crystal, symmetry, method, ΔEf [eV/atom]
Sn2Sb, P4/nmm, ML-r2SCAN meta-GGA, 0.07
CsRb3Ca4DyEr3Se12, I4mm, ML-r2SCAN meta-GGA, -2.08